Estimates, from a fitted model

Columns: ML-estimated Debye temperature [kelvin]; ML-estimated atomic volume [Å³]; ML-estimated thermal conductivity [W/(m K)]; ML-estimated isotropic shear modulus [gigapascals]
ErB4Ir4 306, 12.09, 10.0, 79
Fe3As6O11 311, 14.35, 2.56, 23.2
Nd2Ag2P 232, 22.8, 12.3, 33.3
calcium tetraborate (CaB4O7) 936, 8.16, 12.0, 120
SmBiTe 195, 29.9, 12.5, 31.8
Li2W2C3 [C2/m, no. 12] 428, 10.56, 22.4, 104
Ti3Al0.67Ga0.33C2 [P6_3/mmc, no. 194] 731, 12.67, 27.5, 125
LaSr0.6Ba0.4NiO4 374, 13.51, 3.18, 62
MgSiPt2 288, 14.90, 18.5, 68
Y2Co0.2Pt0.8Ga8 [P4/mmm, no. 123] 319, 18.39, 26.9, 45.2
Ti3.4Si0.6Ir2O 382, 13.54, 3.61, 109
BaCr2Sb2 217, 25.4, 8.9, 23.8
EuScS [P2_13, no. 198] 275, 24.2, 2.85, 35.6
Dy2Ir2Sn 221, 20.8, 14.9, 45.9
K2Hg6S7 158, 25.8, 0.63, 13.6
Fe7Ti3 490, 12.77, 16.3, 83
CuSi3Yb2 317, 18.59, 13.4, 48.8
Lu2Hf2O7 [Fd-3m] 444, 12.71, 1.77, 97
Ca4TiAs4 296, 25.4, 1.86, 28.2
CsDyMgS3 231, 27.4, 1.24, 19.9
Li4SiAs8 297, 20.1, 1.73, 24.3
NiAl2 [I4/mcm] 491, 14.16, 70, 57
LuRePt 249, 17.92, 9.4, 76
MnGe2 390, 15.04, 10.6, 60
Ba2Mn3(AsS)2 255, 23.9, 1.95, 29.5
Cs2BeH4 190, 21.1, 1.66, 8.3
Tb3Br7 158, 31.0, 0.83, 11.0
Ba3Pd 107, 46.6, 1.08, 6.1
PrTi2W5 293, 17.75, 17.1, 76
La2.85Ce0.15Ni1.89Sn7 [Cmmm, no. 65] 248, 24.7, 13.9, 36.4
K0.15Tl4.85Te3 101, 32.0, 1.56, 11.4
Rh1.08Ge0.3Si0.7 395, 13.66, 8.3, 87